Surrogate-model predictions (not calculations).

With ML-r2SCAN meta-GGA, we obtain for ThMnIn [P-62m] a plasma frequency along the direction where it is lowest of 1.67 eV.

Calculations on LaMn4Ca2 [P4_2/mnm] with ML-r2SCAN meta-GGA yield a plasma frequency along the direction where it is lowest of 1.12 eV.

With ML-r2SCAN meta-GGA, we obtain for Y6PtSb2 [P-62m] a plasma frequency along the direction where it is lowest of 1.36 eV.

Calculations on Li3Al8Cu3Ir4 [Pc] with ML-r2SCAN meta-GGA yield a plasma frequency along the direction where it is lowest of 2.94 eV.

With ML-r2SCAN meta-GGA, we obtain for Ba2Sr [Fmmm] a plasma frequency along the direction where it is lowest of 1.59 eV.

With ML-r2SCAN meta-GGA, we obtain for YPt2Zn [P4/mmm] a plasma frequency along the direction where it is lowest of 4.92 eV.

With ML-r2SCAN meta-GGA, we obtain for Y2CuSn8 [P4/mmm] a plasma frequency along the direction where it is lowest of 4.72 eV.

Calculations on Sc2Os3Ir [P6_3/mmc] with ML-r2SCAN meta-GGA yield a plasma frequency along the direction where it is lowest of 3.19 eV.

Calculations on Co3P2 [R-3m] with ML-r2SCAN meta-GGA yield a plasma frequency along the direction where it is lowest of 3.22 eV.

Calculations on CaVC [P4/nmm] with ML-r2SCAN+rVV10 yield a plasma frequency along the direction where it is lowest of 1.23 eV.

With ML-r2SCAN meta-GGA, we obtain for Ba3La2Al2 [C2/m] a plasma frequency along the direction where it is lowest of 1.14 eV.

With ML-r2SCAN meta-GGA, we obtain for Hf2CS2 [P-3m1] a plasma frequency along the direction where it is lowest of 0.50 eV.